This document contains no calculations or measurements, only machine-learned estimates of what each named method would give. Some random noise has been added.

For the relaxed adhesion energy (work per area to split the interface, minimized over which surface keeps the impurity) of the Cu(001)/pseudobrookite-type Ta3N5(110) boundary decorated with C at 4.4 atoms per nm² (remark: not checked against measurements), ML-r2SCAN yields 0.9 J/m2.
If you need the relaxed interfacial work of separation for a layer of Al3Sc(111) on a substrate of rock salt-type HfC(001) with 9.3 atoms/nm² of B sandwiched between them (remark: not checked against measurements), ML-r2SCAN gives about 3.0 J/m².
At the ML-r2SCAN level, the work of adhesion (energy per area to part the interface into relaxed surfaces, leaving the impurity where the energy is lower) for a film of TiN(001) on Ti-ended Ti3AlC2(0001) (312 MAX structure) with 11.3 atoms/nm² of Al at the interface (remark: not checked against measurements) is about 1.27 J/m².
Within ML-r2SCAN+rVV10, the work of separation (relaxed, with the impurity staying on whichever surface gives the lower energy) for LaAlO3(11-20) (rhombohedral perovskite structure) covered first with 6.2e14 atoms/cm² of S and then with Na(110) (remark: this method failed a lab check: a work of adhesion's change between two substrates) comes to 1.16 J/m².
Using ML-r2SCAN, we find that the work of adhesion (energy per area to part the interface into relaxed surfaces, leaving the impurity where the energy is lower) for the Ni(111)/rutile-type SnO2(110) boundary decorated with H at a dose of 4.7e14 cm^-2 (remark: not checked against measurements) is 0.9 J/m2.
At the ML-r2SCAN level, the relaxed separation energy per unit area for the Sn(100)/LiF(001) (rock salt structure) boundary decorated with Cl at a coverage of 0.62 ML (remark: not checked against measurements) is 0.1 J/m2.
The ML-r2SCAN+rVV10 number for the relaxed separation work of Pd(111) on Si2N2O(110) (sinoite structure) with B at an areal density of 7.9 nm^-2 trapped beneath the film (remark: this method failed its lab check) is 2.1 J/m².
The table lists the ML-r2SCAN+rVV10 relaxed work of separation (cost per unit area of detaching the film, with the impurity on the more favourable face) for Sr-ended SrHfO3(101) (orthorhombic perovskite structure) covered first with C at a coverage of 0.43 ML and then with Co(0001) (remark: this method failed a lab check: a work of adhesion's change between two substrates) as about 1.4 J/m².
Property: interfacial work of separation (both surfaces relaxed, impurity retained by the one that binds it more strongly); system: the Co(0001)-on-baddeleyite-type HfO2(111) interface carrying an amount of C equivalent to 0.56 ML (remark: this method failed a lab check: a work of adhesion's change between two substrates); ML-r2SCAN+rVV10 value: 1.42 J/m2.
Here the relaxed separation work (lower of the values for leaving the impurity on the film or on the substrate) for a layer of Ca(001) on a substrate of ScB2(10-11) (aluminium diboride structure) with H at a coverage of 1.75 ML sandwiched between them (remark: this method has passed no lab check, and failed one on pairs that react) is given by ML-r2SCAN+rVV10 as about 1.6 J/m2.
For a film of Au(111) on VC(001) (rock salt structure) with S at 9.3 atoms per nm² at the interface (remark: not checked against measurements), ML-r2SCAN gives the work of separation (relaxed, with the impurity staying on whichever surface gives the lower energy) as about 0.4 J/m².
The ML-r2SCAN relaxed work of separation (cost per unit area of detaching the film, with the impurity on the more favourable face) for the Cr(110)/rock salt-type ZrN(110) stack with C at a dose of 6.8e14 cm^-2 between the layers (remark: not checked against measurements) is about 4.1 J/m2.
ML-r2SCAN+rVV10 | an overlayer of Sr(001) on ZrC(001) (rock salt structure) with 2.25 ML of S at the buried interface (remark: this method has passed no lab check, and failed one on pairs that react) | work of separation (relaxed separated slabs minus the joined interface, per unit area, with the impurity on its preferred side) | about 0.30 J/m²
Modelling a layer of Pd(001) on a substrate of SnO2(110) (rutile structure) with an amount of F equivalent to 0.82 ML sandwiched between them (remark: this method failed a lab check: a work of adhesion's change between two substrates) with ML-r2SCAN+rVV10, one finds that the work of separation is 1.76 J/m2.
At the ML-r2SCAN level, the impurity-modified work of separation for an interface holding 8.4e14 F atoms per square centimetre between La(111) and Ti-ended aluminium diboride-type TiB2(0001) (remark: not checked against measurements) is 1.02 J/m².
Estimated relaxed separation energy per unit area for Al2O3(01-12) (corundum structure) coated with Ga(010), with an amount of F equivalent to 0.71 ML at the boundary (remark: not checked against measurements) (ML-r2SCAN): about 1.00 J/m².
For a system consisting of an overlayer of Cu(001) on rhombohedral oxyfluoride-type YOF(0001) with S impurities at 8.1e14 cm⁻² at the buried interface (remark: this method failed a lab check: a work of adhesion's change between two substrates), the ML-r2SCAN+rVV10 relaxed interfacial work of separation is 0.48 J/m².
Applied to the Ru(0001)/Zr-ended orthorhombic perovskite-type CaZrO3(010) interface with 8.3 atoms/nm² of F (remark: not checked against measurements), ML-r2SCAN gives the separation energy per unit area (after relaxation, impurity kept on the side that minimizes the energy) as 1.43 J/m².
